Estimates for ideal, clean interfaces

Task: estimate the surrogate r2SCAN+rVV10 result for Pm-3m YMg(110) on Cmcm VB(010).
Answer: work of separation 3.21 J/m²

Task: estimate the surrogate r2SCAN+rVV10 result for a film of ceria(110) [Fm-3m] on indium monoselenide (0001) [R3m].
Answer: work of separation 0.34 J/m²

Task: estimate the surrogate r2SCAN+rVV10 result for a film of diiron boride (211) [I4/mcm] on Cu3Sn(100) [Pmmn].
Answer: work of separation 3.07 J/m²

Q: What does surrogate r2SCAN+rVV10 give for a film of molybdenum dioxide (101) [P42/mnm] on LiGa(110) [Fd-3m]?
A: The work of separation is 1.91 J/m².